Surrogate-model predictions for possibly hypothetical materials (not first-principles results):

Y16In3Ge2P6Se12 (R-3m, rhombohedral) was studied in ML-r²SCAN, where its plasma frequency equals 2.18 eV.
A (11-21)-oriented surface of Ta2P (P-31m, trigonal) was studied in ML-RPBE, where its adsorption energy of OH by RPBE equals -1.70 eV.
Within ML-r²SCAN+U and HSE06, La4Mn3O9 (P321) is found to have an electronic permittivity of 4.28.
Within ML-HSE06+SOC, the interface of Al0.6875Ga0.3125As with In0.1875Ga0.8125As0.625P0.375 grown on GaAs(001) (remark: this method failed a lab check) is found to have a hole barrier from the first layer into the second of -0.26 eV.
Within ML-r²SCAN, a neutral vacancy on the nitrogen sublattice (V_N) in Zr4In2BN (P-3m1, trigonal) (N-rich) is found to have a defect formation energy of 4.64 eV.
Within ML-HSE06+SOC, the interface of ZnSe0.125Te0.875 with InAs grown on GaSb(001) (remark: this method failed a lab check) is found to have a hole barrier from the first layer into the second of -0.11 eV.
V2AlC(0001) on top of CaSnF6(11-20), coincidence cell 2 was studied in ML-r²SCAN+rVV10 (remark: this method failed a lab check), where its work of separation equals 2.81 J/m².
Within ML-r²SCAN, a (001)-oriented surface of CuAlO2 (P41212, tetragonal) is found to have an ionization energy of 5.18 eV.
the largely disordered LuNb/a-HfO2 interface, with 7 O/nm² at the interface was studied in ML-r²SCAN (remark: a learned potential made the glass), where its unrelaxed work of separation equals 3.85 J/m².
Within ML-r²SCAN, Na3Th2NpN6 (C2/m, monoclinic) is found to have an energy of formation of -1.15 eV/atom.
Within ML-r²SCAN+rVV10, a (100)-oriented surface of ZnBe2PoS2 (Cmc21, orthorhombic) is found to have a surface energy of 0.48 J/m2.
Within ML-r²SCAN+U, Mg4BeNi3BO11 (P-1) is found to have a mean electron mass of 2.74 m_e.